Estimates, from a fitted model

For each compound: ML-estimated formation enthalpy [eV/atom]; ML-estimated modulus of elasticity [GPa]; ML-estimated isotropic shear modulus [GPa]; ML-estimated bulk modulus B [GPa]
ZrHg2: -0.29, 110, 42.8, 98
Nd2Te2Mo2O13: -2.3, 80, 31.0, 67
Nd0.25La0.75H1.9: -0.71, 100, 40.0, 66
Tl2SeBr6: -0.54, 22, 8.4, 19.3
TiP5: -0.47, 130, 53, 76
CeTe2S: -1.4, 66, 27.0, 53
Li3Ge4: -0.24, 74, 31.8, 49.9
LaSc2: -0.09, 55, 21.8, 43.4
YLi5: 0.01, 13, 5.5, 16.5
P4332 Zn2Pd3O8: -0.9, 150, 55, 161
HReO4: -1.4, 27, 11.0, 18.9
cubic Rb0.8Na0.2F (Fm-3m, cubic): -2.9, 37, 14.5, 30.2
triclinic RhBr3 (rhodium(III) bromide) (P-1, triclinic): -0.59, 35, 13.3, 23.7
MgH: -0.12, 65, 26.9, 43.4
Te3S4: -0.01, 29, 11.2, 15.6
Er4Si3: -0.8, 130, 52, 84
LaSI (lanthanum sulfide iodide): -2.2, 47, 18.2, 37.2
PrCr2N3: -1.0, 280, 114, 177
ZrEu2: -0.03, 33, 13.5, 22.1
HoClS: -2.5, 52, 19.9, 36.9
Cl4F11KO2: -1.0, 14, 5.4, 10.4
Pd0.4O0.6: -0.47, 150, 55, 193
FeAg: 0.25, 120, 42.1, 113
TaTi2: -0.02, 73, 27.4, 124